{"compound": "Rh₂Zr₆Ti", "space_group": "C2/m", "method": "ML-r2SCAN", "bulk resistivity × electron mean free path [×10⁻¹⁶ Ω m²]": 15}
{"compound": "Ge–GaAs₀.₉₃₇₅Sb₀.₀₆₂₅ heterointerface on InP(001)", "method": "ML-HSE06 with spin–orbit coupling", "predicted band gap of GaAs₀.₉₃₇₅Sb₀.₀₆₂₅ [eV]": 0.61}
{"compound": "PdY₃Si₃", "space_group": "Imm2", "method": "ML-r2SCAN", "elastic constant C66 [GPa]": 77}
{"compound": "SrCa3Tc4O12", "space_group": "P-1", "method": "ML-r2SCAN+U", "B [GPa]": 184}